Rough figures, taken from calculations and perturbed at random

When a pair made of a missing W atom and Mo on the W site in tungstenite (tungsten(IV) sulfide) (space group P63/mmc, #194) is calculated with approximate HSE (remark: Mo_W–v_W(-3) may not be converged; v_W(-3) may not be converged), the binding energy (positive if they attract) (Mo_W(0) + v_W(-3) → Mo_W–v_W(-3)) is 0.19 eV. When a pair made of a missing Be atom and B on the Be site in wurtzite beryllium monoxide (space group P63mc, #186) is calculated with approximate HSE, the binding energy (positive if they attract) (B_Be(+1) + v_Be(-1) → B_Be–v_Be(0)) is 0.87 eV.